Estimated by a model fitted to DFT

ML-hybrid DFT (HSE06) gives the Mg_C–Zn_Si pair in 3C-SiC (remark: shallow levels aren't counted) a trap level Et − Ev (0/+1) of 0.76 eV.